Estimates for ideal, clean interfaces

Within surrogate r²SCAN+rVV10, tetragonal Cs2HgO2 (001) on orthorhombic PbCl2 (100) is found to have a work of separation of 0.2 J/m².